Machine-learning estimates (not first-principles results).

* amorphous SiO$_2$/HfO$_2$ gate stack with 75% Dy–25% Ra oxide dipole layer: ML-r2SCAN meta-GGA (remark: a learned potential made the glass; this method failed a lab check; the HfO2 is largely crystalline) shift in threshold voltage -0.604 V
* amorphous Hf0.7Ta0.3O2.15 on 4H-SiC: ML-r²SCAN with hybrid band edges (remark: a learned potential made the glass; this method failed a lab check) conduction band discontinuity (Hf$_{0.7}$Ta$_{0.3}$O$_{2.15}$ minus 4H-SiC) 0.64 eV
* Se$_{0.5}$Ge$_{0.33}$Te$_{0.17}$ glass: an ML model of a learned potential mass per unit volume 4.39 g/cm^3
* P-3m1 SrZn2P2(10-11) on Fm-3m LiF(100): ML-r²SCAN+rVV10 with HSE06 band edges valence band offset ΔE$_v$ (positive if lower in LiF) 6.18 eV